Estimated by a model fitted to DFT

[ML-r²SCAN] SnO2 [P42/mnm], Br migration by the vacancy mechanism, rutile, on O's site, paired with a vacancy of O, charge +3: migration barrier = 2.18 eV
[ML-estimated HSE06] h-boron nitride [P6_3/mmc], boron-antimony pair (B_N–Sb_B): binding energy for (B_N–Sb_B)[0] formed from B_N[0] + Sb_B[0] (> 0 is attractive) = 3.94 eV
[ML-predicted r²SCAN] CaF2 [Fm-3m], Ga migration by the interstitial mechanism, fluorite-type, charge +3: migration barrier = 1.96 eV
[ML-HSE06] α-quartz silicon(IV) oxide, complex formed by carbon incorporated on the oxygen sublattice and vanadium in an interstitial position (remark: shallow levels aren't counted): double donor level (+2/+1) above Ev = 1.54 eV